Estimates for ideal, clean interfaces

We ran ML-r2SCAN+rVV10 on Pmmn Cu3Sn(001) on Im-3m V(100) and found that its W<sub>sep</sub> is 3.21 J/m^2. We ran ML-r2SCAN+rVV10 on CsAgO (110) covered by MgPd (111) (remark: this method failed a lab check: work of separation) and found that its W<sub>sep</sub> is 1.02 J/m^2. When Ba<sub>3</sub>P<sub>4</sub> (100) covered by InAs (100) is calculated with ML-r2SCAN+rVV10, the W<sub>sep</sub> is 1.5 J/m^2. When P21/m MoTe2(001) on R-3m BaGeF6(11-20) is calculated with ML-r2SCAN+rVV10 (remark: this method failed a lab check: work of separation), the W<sub>sep</sub> is 0.18 J/m^2. We ran ML-r2SCAN+rVV10 on rhombohedral LaAlO<sub>3</sub> (01-12) covered by CaWO<sub>4</sub> (001) and found that its W<sub>sep</sub> is 1.42 J/m^2. We ran ML-r2SCAN+rVV10 on GaTe (20-1) covered by hexagonal GaN (10-10) and found that its W<sub>sep</sub> is 0.32 J/m^2. When GeS (100) covered by Cu<sub>2</sub>SnTe<sub>3</sub> (121) is calculated with ML-r2SCAN+rVV10 (remark: this method failed a lab check: work of separation), the W<sub>sep</sub> is 0.35 J/m^2. When RbCaF<sub>3</sub> (100) covered by hexagonal Co (0001) is calculated with ML-r2SCAN+rVV10 (remark: this method failed a lab check: work of separation), the W<sub>sep</sub> is 0.51 J/m^2.